ML-r2SCAN with HSE06's shift predicts that Al-Te-Sb glass (36 at.% Te and 5 at.% Sb, balance Al) (remark: a learned potential made the glass; this method failed a lab check) has an estimated optical band gap E$_g$ from the Tauc plot of 1.50 eV.

ML-r2SCAN with HSE06's shift gives Si$_{24.3}$Zr$_{10.4}$O$_{56.8}$N$_{8.5}$ glass (remark: a learned potential made the glass; this method failed a lab check) an estimated optical band gap E$_g$ from the Tauc plot of 4.71 eV.

ML-r2SCAN with HSE06's shift gives tellurium yttrium niobium oxide glass (Te$_{0.39}$Y$_{0.33}$Nb$_{0.28}$O$_{1.975}$) (remark: a learned potential made the glass; this method failed a lab check) an estimated optical band gap E$_g$ from the Tauc plot of 3.93 eV.

ML-r2SCAN with HSE06's shift predicts that Ga$_{35.5}$Y$_8$Al$_{3.8}$O$_{16.3}$N$_{36.4}$ glass (remark: a learned potential made the glass; this method failed a lab check) has an estimated optical band gap E$_g$ from the Tauc plot of 2.89 eV.